Estimates, from a fitted model

# ML-estimated Debye temperature [K]; ML-estimated bulk modulus K [GPa]; ML-estimated enthalpy of formation from the elements [eV/atom]
Yb₀.₉₇La₀.₀₃ | 116 17 -0.04
Hf1 Ta1 Zr1 | 163 110 -0.07
Ag1 Se3 Si1 | 172 26 -0.41
TbCo2B2Si | 521 170 -0.62
Al1 Pt2 Sn1 | 252 160 -0.76
NaVZnO4 | 397 61 -2.24
Al1 Fe2 Ta1 | 519 210 -0.37
Cu₀.₀₈Ag₀.₉₂ | 233 110 0.02
N2 Ni2 Sr1 | 370 90 -0.43
KGaAs4 | 216 26 -0.36
Al5 Co1 Lu1 | 494 100 -0.45
In1 Mn6 Si6 | 591 150 -0.28
LaCo₈.₉₁Fe₀.₀₉Sb₄ | 300 120 -0.23
Eu1 Zr13 (Fm3̄c, No. 226) | 240 80 -0.07
Mn₀.₆₂Ni₀.₃₈Zr₂ | 253 100 -0.23
Au₀.₄Sb₀.₆Te₂ | 161 35 -0.08